Within ML-r²SCAN+D3, amorphous Si₈As₂₆Se₂₈S₃₈ (at.%) (remark: a learned potential made the glass) is found to have a predicted gap without tail states of 2.04 eV. amorphous Mg42Si30La28 oxide was studied in ML-HSE (remark: a learned potential made the glass), where its predicted gap with tail states equals 5.37 eV. Within ML-r²SCAN+D3, amorphous Si₇Sb₃₅Se₅₈ (at.%) (remark: a learned potential made the glass) is found to have a predicted gap without tail states of 1.60 eV. amorphous As55Te45 was studied in ML-r²SCAN+D3 (remark: a learned potential made the glass), where its predicted gap without tail states equals 1.03 eV.